Crystal	Space group	Case	Method	Remark	Result
orthorhombic Rb2NaInAs2	Ibam	temp. 300 K	ML-r2SCAN+rVV10	-	monoisotopic lattice thermal conductivity 1.45 W/(m·K)
B1 NdS (100)/tetragonal SrHCl (001) stack	-	-	ML-r2SCAN+rVV10 with HSE06 band edges	this method failed a lab check; 4f levels left out	Ec − EF at the interface 0.50 eV
tetragonal GeO2 (110) deposited on mullite-type Bi2Al4O9 (100)	-	-	ML-r2SCAN+rVV10 with HSE06 band edges	-	valence-band edge of GeO2 above that of Bi2Al4O9 -2.90 eV
amorphous Ge38In15La47	-	-	ML-r2SCAN+rVV10	a learned potential made the glass	Young's modulus (Y) 51.3 GPa
KScGeO3	P21/m	-	ML-r2SCAN+rVV10	-	electron band mass 0.94 mₑ
double-layer MnCoTe4	-	-	ML-r2SCAN+rVV10	this method failed a lab check	ideal work of separation 0.512 J/m²
hexagonal Mo12P7	P-6	-	ML-r²SCAN	-	shear modulus of elasticity 109 GPa
orthorhombic GaVO4 (gallium orthovanadate)	Cmcm	substitutional Si on the vanadium site	ML-HSE	further charges may be stable	donor level (+/0) above Ev 0.72 eV
a-SiO2/(Be,Ba)Ox/a-HfO2 (Be:Ba = 75:25 in the interlayer)	-	-	ML-r²SCAN	a learned potential made the glass; this method failed a lab check; the HfO2 is largely crystalline	ΔVT -0.417 V
Mg8Bi10O27	R-3	-	ML-r²SCAN	-	shear modulus of elasticity 53 GPa
PbTiO3/SrHf0.25Ge0.75O3 heterojunction grown on AgNbO3(001)	-	-	an ML model of a dielectric-dependent hybrid with spin–orbit coupling	this method failed a lab check	valence-band edge of PbTiO3 above that of SrHf0.25Ge0.75O3 1.18 eV
orthorhombic Rb3Zn2Cu4Hg6As9	Pmmm	-	ML-r2SCAN+rVV10	-	bulk elastic modulus 43.2 GPa